Crystal & Symmetry & Case & Functional & Ionization potential (IP) [eV] \\
\hline
Sr$_2$AsO$_3$N & No. 63 & (001) face, from the bulk band edges & ML-r2SCAN & 4.16 \\
BaCaO4 & P21/c & (001)-oriented surface, from the bulk band edges & ML-r2SCAN & 3.97 \\
C6H7BrN2O3Pb & P21/c & (10-2) surface, from the bulk band edges & ML-r2SCAN+rVV10 & 6.03 \\
CaBrCl & No. 156 & (01$\bar{1}$1) face, from the bulk band edges & ML-HSE06 & 8.04 \\